Surrogate-model predictions

We ran surrogate r2SCAN+rVV10 on body-centered cubic W(111) on tetragonal WSi2(001) and found that its ideal work of separation (W_sep) is 4.76 J/m^2. When monoclinic MoTe2(001) on cubic TiPtSn(110) is calculated with surrogate r2SCAN+rVV10 (remark: this method failed a lab check: work of separation), the ideal work of separation (W_sep) is 1.16 J/m^2. When FeB-type TiB(001) on β-Mn-type Mo3Al2C(100) is calculated with surrogate r2SCAN+rVV10, the ideal work of separation (W_sep) is 5.09 J/m^2. We ran surrogate r2SCAN+rVV10 on orthorhombic perovskite SrNbO3(010) on cubic TmAu(100) and found that its ideal work of separation (W_sep) is 2.46 J/m^2. When hexagonal MoSe2(0001) on wurtzite-derived Mg2PN3(100) is calculated with surrogate r2SCAN+rVV10, the ideal work of separation (W_sep) is 0.45 J/m^2. We ran surrogate r2SCAN+rVV10 on cubic YIr2(100) on tetragonal ZnGeP2(100) (remark: this method failed a lab check: work of separation) and found that its ideal work of separation (W_sep) is 3.61 J/m^2. When tetragonal FePt(100) on hexagonal PtSn(10-11) is calculated with surrogate r2SCAN+rVV10, the ideal work of separation (W_sep) is 3.06 J/m^2. We ran surrogate r2SCAN+rVV10 on cubic MgAu(111) on cubic CoGa(110) and found that its ideal work of separation (W_sep) is 2.25 J/m^2. When cubic HoTl(110) on cubic BP(110) is calculated with surrogate r2SCAN+rVV10 (remark: this method failed a lab check: work of separation), the ideal work of separation (W_sep) is 2.15 J/m^2. When Co(0001)/Hf-terminated HfB2(0001) is calculated with surrogate r2SCAN+rVV10 (remark: this method has passed no lab check, and failed one on pairs that react), the separation work is 5.18 J/m^2. We ran surrogate r2SCAN+rVV10 on rhombohedral perovskite LaCuO3(11-20) on orthorhombic BaB2Se6(001) (remark: this method failed a lab check: work of separation) and found that its ideal work of separation (W_sep) is 0.67 J/m^2. We ran surrogate r2SCAN+rVV10 on trigonal Sc2C(01-11) on rhombohedral NaTmS2(10-14) (remark: this method failed a lab check: work of separation) and found that its ideal work of separation (W_sep) is 1.24 J/m^2.